These calculated values have been blurred a little, so none is exact

- m-hafnium oxide, oxygen–hafnium divacancy (VO–VHf): approximate DFT-HSE06 (remark: v_Hf–v_O(-4) may not be converged) transition level ε(4-/3-) measured from the VBM 5.38 eV
- 3C-SiC in F-43m, B on C's site next to B on Si's site: approximate DFT-HSE06 binding energy for B_C⁰ + B_Si⁰ ⇌ (B_C–B_Si)⁰ (positive if bound) 1.39 eV
- α-quartz silica in P3221, Hf-C pair (HfSi–CSi): approximate DFT-HSE06 (remark: C_Si–Hf_Si(-2) can rearrange into a lower defect; C_Si–Hf_Si(-2) has rearranged away from the named sites; the host may rearrange around C_Si–Hf_Si(-2); C_Si–Hf_Si can rearrange into a lower defect; some electrons of C_Si(-2) may be the host's own; the host may rearrange around C_Si(-2)) binding energy for C_Si²⁻ + Hf_Si⁰ ⇌ (C_Si–Hf_Si)²⁻ (positive if bound) 3.29 eV
- gallium nitride (GaN), N-Mn pair (N_i–Mn_Ga): approximate DFT-HSE06 transition level ε(0/1+) measured from the VBM 0.9 eV